ML estimates for known or invented materials

ML-HSE06 hybrid DFT gives C10H10F4MnN2 [C2/c] an estimated band gap of 3.46 eV.
ML-r2SCAN meta-GGA predicts that the (10-12) facet of AgSc2S3 [P-3m1] has a work function of 3.85 eV.
ML-r2SCAN meta-GGA predicts that the dilute limit of Al doping in tin (Sn) [Fd-3m] has a heat of solution from its element of 0.39 eV.
ML-r2SCAN+rVV10 gives the YOCl homobilayer (remark: this method failed a lab check) a work of separation of 0.266 J/m².
ML-r2SCAN+rVV10 gives Na4Am3C2Br9Cl5 [Cmmm] a plasma frequency of 0.33 eV.
ML-HSE06 + SOC gives the junction between MgSTe (Te content 68.75%) and MgSeTe (Te content 18.75%) grown on InP(110) (remark: this method failed a lab check) an electron barrier from the first layer into the second of -0.12 eV.
ML-r2SCAN, quasi-harmonic to first order predicts that Pr2TaVO8 [C2] has a mean linear thermal expansion at 300 K by r2SCAN of 10.0 10⁻⁶/K.
ML-r2SCAN meta-GGA gives Sc3Pt2In3 [P-62m] a resistivity at 300 K of 28.7 μΩ cm.
ML-r2SCAN meta-GGA gives HfP2 [Cmcm] a resistivity at 300 K of 24.2 μΩ cm.
ML-HSE06 hybrid DFT predicts that Eu_Na in sodium permanganate (NaMnO4) [P2_1/c] (remark: further charges may be stable) has a transition level above valence band (+1/0) of 3.15 eV.
ML-r2SCAN meta-GGA gives the (100) facet of In4(P2O7)3 [C2] (from the bulk band edges) an ionization potential of 8.44 eV.
ML-r2SCAN meta-GGA predicts that the dilute limit of Fe doping in body-centered cubic tantalum metal has a heat of solution from its element of 0.37 eV.
ML-r2SCAN meta-GGA predicts that the (11-2) surface of MoNb5Co4 [C2/m] has a work function of 4.42 eV.
ML-r2SCAN meta-GGA predicts that neutral V_Ti in Ti3Pd12Zn [P4/mmm] (in the titanium-rich limit) has a defect formation energy of 3.56 eV.
ML-r2SCAN+rVV10 with HSE06 band edges predicts that 1L PtS2 on a Cr(110) electrode (remark: this method failed a lab check) has an electron barrier of 1.42 eV.
ML-HSE06 hybrid DFT predicts that BaNb2V2O11 [R-3m] has an electronic permittivity of 4.14.
ML-r2SCAN+rVV10 with HSE06 band edges predicts that monolayer SnS on Cu(110) (remark: this method failed a lab check) has an electron barrier of 0.72 eV.
ML-r2SCAN+rVV10 predicts that Ti5Si3(10-10) grown on orthorhombic BaTiO3(010), coincidence cell 3 (remark: this method failed a lab check) has a work of separation of 2.47 J/m².
ML-r2SCAN meta-GGA gives glassy SiO2–Y2O3–TiO2 (75.4 mol% SiO2, 14.3 mol% Y2O3, 10.3 mol% TiO2) (remark: a learned potential made the glass) an estimated gap with tail states of 3.51 eV.
ML-r2SCAN meta-GGA gives glassy ZrO2-TiO2 (molar ratio 59:41) (remark: a learned potential made the glass) a static dielectric constant of 26.0.
ML-r2SCAN meta-GGA gives K4MgMo3O12 [P-1] a mean electron mass of 14.3 electron masses.
ML-HSE06 hybrid DFT gives Cs4CaCl6 [Im-3m] an estimated band gap of 6.36 eV.
ML-r2SCAN meta-GGA gives the (0001) facet of Y2Ag3Ni [R-3m] a work function of 3.15 eV.
ML-RPBE predicts that the (0001) surface of Ni3Au2Bi [P-3m1] has an adsorption energy of OOH by RPBE of 4.39 eV.